monoclinic Lu$_2$EuPo$_4$ (P2/m) by ML-r2SCAN+rVV10 -> estimated energy band gap 0.00 eV
rhombohedral InCdAsS(10-11) surface (R3m) by ML-rev-vdW-DF2 -> E$_{surf}$ 0.69 J/m²
Ti(0001) on top of Si$_2$N$_2$O(010) by ML-r2SCAN+rVV10 with HSE06 band edges -> electron Schottky barrier 3.37 eV
rhombohedral platinum indium selenide (PtIn$_2$Se$_5$) (R-3m) by ML-r2SCAN+rVV10 -> bulk modulus K 39.5 GPa
SiGe(110) contacted by Ti$_3$Pt by ML-r2SCAN with HSE06 band edges (remark: this method failed a lab check) -> electron Schottky barrier 0.54 eV
orthorhombic niobium manganese iron silicide (Nb$_2$Mn$_2$Fe$_2$Si$_5$) (Ibam) by ML-r2SCAN -> bulk modulus K 169 GPa
KSc(CS3)2 (R-3c) by ML-r2SCAN -> modulus of rigidity (G) 8.6 GPa
melt-quenched amorphous Ge$_{0.18}$S$_{0.82}$ by ML-r2SCAN+D3 (remark: a learned potential made the glass) -> estimated gap without tail states 2.47 eV
melt-quenched amorphous Si$_{0.51}$P$_{0.25}$Ca$_{0.24}$O$_{1.885}$ by ML-r2SCAN (remark: a learned potential made the glass) -> static dielectric constant 5.83
hexagonal Y-Rh compound YRh$_3$(10-10) surface (P6$_3$/mmc) by ML-RPBE -> RPBE-calculated adsorption energy E$_{ads}$ for CO -2.13 eV
monoclinic Ga$_3$Al$_{21}$Sb$_{16}$Te$_{12}$ (Cc) by ML-r2SCAN+rVV10 -> estimated energy band gap 1.11 eV
monoclinic Na$_2$Ta$_2$P$_6$O$_{21}$ (Cm), 300 K by ML-r2SCAN -> isotopically pure lattice thermal conductivity 0.96 W/(m K)
ZrAl2Ge (I-4m2) by ML-r2SCAN -> formation enthalpy -0.47 eV per atom
trigonal cesium copper technetium oxide (CsCuTc$_2$O$_8$) (P-3), (10-10) surface plane, from the bulk band edges by ML-HSE06 -> valence band maximum below the vacuum level 6.56 eV
tetragonal Sr-Ca-Zn compound SrCa$_4$Zn (P4/mmm) by ML-r2SCAN -> bare plasma frequency ω$_{pl}$ 3.66 eV
tetragonal InGaGeBiSe$_2$ (P-4) by ML-r2SCAN+D4 -> formation enthalpy -0.32 eV per atom
orthorhombic AlNiSeS (I2$_1$2$_1$2$_1$) by ML-r2SCANh -> low-frequency dielectric constant 9.9
monoclinic S$_2$Pt$_2$O$_7$(110) surface (C2/m) by an ML model of the study of adsorption in HSE06+D4 (starting from r2SCAN's structures) -> HSE06-D4 adsorption energy of CO -1.51 eV
Pd (Fm-3m), dilute Sn solute by ML-r2SCAN -> heat of solution with respect to the pure elemental solute -2.04 eV
amorphous Sn82P18 oxide by ML-r2SCAN+rVV10 (remark: a learned potential made the glass) -> density 5.73 g/cm3
P6/mmm ScB2(10-11) on I41/amd TbPO4(100) by ML-r2SCAN+rVV10 (remark: this method failed a lab check) -> ideal work of separation (W$_{sep}$) 1.12 J/m²
C6H4CuN6O2 (P21/m), (10-1) surface, from the bulk band edges by ML-HSE06 -> valence band maximum below the vacuum level 7.21 eV
MnReClO6 (P21212) by ML-r2SCAN+U+rVV10 and HSE06 -> low-frequency dielectric constant 6.8
triclinic TaSeO$_5$(101) surface (P1) by ML-r2SCAN -> E$_{surf}$ 0.55 J/m²